Machine-learning estimates, not calculations

{"formula": "monoclinic HfO2", "sg": "P21/c", "case": "vacancy of Hf next to interstitial N", "xc": "ML-HSE06", "binding energy (positive if they attract) (v_Hf(-1) + N_i(+2) → v_Hf–N_i(+1)) [eV]": 4.51}
{"formula": "wurtzite AlN", "sg": "P63mc, #186", "case": "substitutional C on the N site next to vanadium at an interstitial site", "xc": "ML-HSE06", "binding energy (positive if they attract) (C_N(0) + vanadium_i(+2) → C_N–vanadium_i(+2)) [eV]": 2.71}
{"formula": "monoclinic ZrO2", "sg": "P21/c", "case": "Ba on Zr's site next to N on O's site", "xc": "ML-HSE06", "binding energy (positive if they attract) (Ba_Zr(-2) + N_O(+1) → Ba_Zr–N_O(-1)) [eV]": 1.52}
{"formula": "alpha-Al2O3", "sg": "R-3c", "case": "P on O's site next to interstitial Be", "xc": "surrogate HSE06", "binding energy (positive if they attract) (P_O(+5) + Be_i(+2) → P_O–Be_i(+7)) [eV]": -2.58}